# room-temperature ML-estimated energy gap for BiMo0.1Ta0.9O4
value = '3.2 eV'
# room-temperature ML-estimated energy gap for Bi2Se2.7S0.3
value = '0.44 eV'
# room-temperature ML-estimated energy gap for GdBS3
value = '3.3 eV'
# room-temperature ML-estimated energy gap for SmMnO3F4
value = '2.5 eV'
# room-temperature ML-estimated energy gap for Ba2LuBiS6
value = '1.7 eV'
# room-temperature ML-estimated energy gap for NbCu3Te4Se2
value = '1.1 eV'
# room-temperature ML-estimated energy gap for RbPb2I5
value = '2.4 eV'
# room-temperature ML-estimated energy gap for Ba2CrZnO6
value = '1.8 eV'